Neural-network predictions (not calculations).

[ML-HSE06] monoclinic OsSbIn in #14: volume = 22 Å³/atom
[ML-r2SCAN] NiFeNp3Mo17S39 in P1: largest atomic moment = 3.6 μB
[ML-r2SCAN] tetragonal Ca2TiSiO6 in #123: electron mass (in the ab plane) = 0.8 m_e
[ML-r2SCAN] tetragonal Y2PtCu3Rh4 in #115: states at Fermi level = 0.7 per eV per atom
[ML-r2SCAN+rVV10] Fr3H2I in P-3m1: electron mass (along c) = 0.5 m_e
[ML-r2SCAN+SOC] monoclinic CaYCuTe3 in #11: r2SCAN gap with the coupling = 0.5 eV
[ML-r2SCAN] orthorhombic ZrPd2 in #71: hydrostatic bulk modulus = 165 GPa
[ML-r2SCAN+rVV10] orthorhombic Cu2CdBr2Cl2 in #31: predicted least direct gap = 1.1 eV